Predictions of a model fitted to DFT.

monoclinic Mo$_{3}$O$_{5}$ in P2$_{1}$/c
functional: ML-r2SCAN+U
conduction-band effective mass: 3.6 m_0

melt-quenched amorphous (La$_{2}$O$_{3}$)$_{0.545}$(Al$_{2}$O$_{3}$)$_{0.241}$(SiO$_{2}$)$_{0.214}$
functional: ML-r2SCAN+rVV10
remark: a learned potential made the glass
formation energy relative to the pure elements: -3.55 eV atom⁻¹

Rh(111) [Fm-3m]/Sr$_{2}$Ge(001) [Pnma] Schottky contact
functional: ML-r2SCAN+rVV10 with HSE06 band edges
remark: this method failed a lab check
electron injection barrier: 0.47 eV

orthorhombic In$_{2}$Y$_{3}$Se in Fddd
functional: ML-r2SCAN+rVV10
elastic shear modulus: 32.9 GPa

Li4TiS4 in C2/m
functional: ML-r2SCAN
E$_{f}$: -1.48 eV atom⁻¹

monoclinic Mn$_{2}$LiKTe$_{4}$O$_{12}$ in C2/m
functional: ML-r2SCAN+U
remark: without LO-TO splitting
top zone-centre optical mode: 771 cm^-1

amorphous Zr89B11 at 2.255 g/cm³
functional: ML-r2SCAN+rVV10
remark: a learned potential made the glass
formation energy relative to the pure elements: 0.10 eV atom⁻¹

orthorhombic V$_{2}$CuBaO$_{7}$ in Pnma, one copper and one vanadium atom with their lattice sites swapped, charge: 0
functional: ML-r2SCAN
formation energy of a pair of neighbouring anti-site defects: 2.72 eV